# Neural-network predictions for possibly hypothetical materials

formula  space group  method  refractive index n
C₉H₁₂N₄O₃  P1̄, triclinic  ML-PBE0, of the electrons alone, at long wavelengths  1.624
Fe₂Mo₂O₅  Pbcm, orthorhombic  ML-r2SCAN+U and HSE06  2.71
F₆Ni₂Ta  P4₂/mnm, tetragonal  ML-HSE06 hybrid DFT  1.637
AgScP2O7  C2  ML-r2SCAN meta-GGA  1.79
Mg₂O₇Sb₂  P2₁/c, monoclinic  ML-HSE06 hybrid DFT  1.86
ErFS  Pmmn, orthorhombic  ML-HSE06 hybrid DFT  2.03
Al₂BaS₂Se₂  Cccm, orthorhombic  ML-r2SCAN and r2SCAN+rVV10  2.11
Co₃FeGe₂O₈  P1̄, triclinic  ML-HSE06, on the structure from r2SCAN+U, of the electrons alone, at long wavelengths  2.00
AgPtS₂Sb  Cmc2₁, orthorhombic  ML-r2SCAN meta-GGA  3.99
Cr2(SeO4)3  R-3  ML-HSE06 hybrid DFT  1.80
SrAg2SnSe3S  P-1  ML-r2SCAN and r2SCAN+rVV10  2.70
NiO₁₂Re₂Sr₄  R3̄m, rhombohedral  ML-HSE06 hybrid DFT  2.14
Al₂Mg₈Se₄Te₁₄Zn₇  P2₁, monoclinic  ML-r2SCAN and r2SCAN+rVV10  2.44
CsDyHgSe₃  Cmcm, orthorhombic  ML-HSEsol, of the electrons alone, at long wavelengths  2.35
Hf₂O₆Zr  P4̄2m, tetragonal  ML-r2SCAN meta-GGA  2.19
SrSc5V2Sn3O19  Imm2  ML-HSE06 hybrid DFT  2.11
CCs₂N₂  C2/m, monoclinic  ML-r2SCAN meta-GGA  1.72
N₃PTi  C2/c, monoclinic  ML-HSE06 hybrid DFT  2.83
C₄H₄CuN₄O₆  Pmna, orthorhombic  ML-HSE06 hybrid DFT  1.666
sodium tetrafluoroborate  Pnma, orthorhombic  ML-HSE06 hybrid DFT  1.360
Ca₄Nb₆O₁₉  I23, cubic  ML-r2SCAN meta-GGA  2.10
Nd(TeO3)Cl  Pnma  ML-r2SCAN meta-GGA  1.84
Cu₈Ga₇O₁₆Rh  P4/n, tetragonal  ML-r2SCAN+U and HSE06  2.19
AsBiSr₂Zn  P2₁/m, monoclinic  ML-r2SCAN and r2SCAN+rVV10  3.29
Al₆GaSSb₃Te₄  P6₃mc, hexagonal  ML-r2SCAN and r2SCAN+rVV10  2.86
CaO₆TiY₂  P2₁/c, monoclinic  ML-HSE06 hybrid DFT  2.02
ordered Cd₀.₅Zn₀.₅O  P4̄m2, tetragonal  ML-r2SCAN and r2SCAN+rVV10  2.43
ordered Mg₀.₂₅Hg₀.₅Zn₀.₂₅Se  I4̄, tetragonal  ML-r2SCAN and r2SCAN+rVV10  2.77
Ba₂NbO₉WY  P2₁/m, monoclinic  ML-HSE06 hybrid DFT  2.06
Hf₂O₇Rb₆  P2₁/c, monoclinic  ML-HSE06 hybrid DFT  1.635
Cs2K2CaBr6  C2/m  ML-r2SCAN and r2SCAN+rVV10  1.608
CaCd₃O₄  Pmn2₁, orthorhombic  ML-r2SCAN meta-GGA  2.12